compound & space group & method & result \\
\hline
(010)-oriented Ir$_{5}$La$_{2}$Zn$_{5}$ surface & Cmmm & ML-r²SCAN & workfunction 3.39 eV \\
LiNbO$_{2}$(0001)/CaS(100) heterojunction & - & ML-r2SCAN+rVV10 with HSE06 band edges & VBM of the film relative to the substrate 2.65 eV \\